Estimated by a model fitted to DFT

At the ML-predicted hybrid DFT (HSE06) level, interstitial Li next to interstitial Mn in HfO2 (Pca21) shows an association energy (positive means attraction) for Li_i′ + Mn_i′ → (Li_i–Mn_i)′′ of 0.66 eV.